These calculated values have been blurred a little, so none is exact

## 4H-SiC (P6_3mc), complex formed by an aluminum atom occupying a silicon lattice site and a silicon-site vacancy
approximate HSE06 results
remark: Al_Si–v_Si(-1) can rearrange into a lower defect; Al_Si–v_Si can rearrange into a lower defect; v_Si can rearrange into a lower defect
binding energy of the complex ((Al_Si-V_Si)^-1 formed from Al_Si^-1 + V_Si^0, energy cost of separating the pair): -0.15 eV

## ZB GaAs, complex formed by an indium atom occupying a gallium lattice site and an arsenic-site vacancy
approximate HSE06 results
remark: v_As can rearrange into a lower defect
binding energy of the complex ((In_Ga-V_As)^-2 formed from In_Ga^0 + V_As^-1 + e⁻, energy cost of separating the pair): 0.71 eV

## diamond (C), complex formed by a substitutional germanium atom and a carbon vacancy
approximate HSE06 results
binding energy of the complex (Fermi level in the middle of the gap, energy cost of separating the pair): 6.13 eV

## B1 MgO, complex formed by an aluminum atom occupying a magnesium lattice site and an aluminum atom occupying a magnesium lattice site
approximate HSE06 results
binding energy of the complex ((Al_Mg-Al_Mg)^+2 formed from Al_Mg^+1 + Al_Mg^+1, energy cost of separating the pair): -0.4 eV